Predictions of a model fitted to DFT for materials that may not exist

Calculations on the (10-17) surface of Ca3Sn3O6N2 (R-3m) with ML-DFT-r2SCAN yield an IP of 4.67 eV.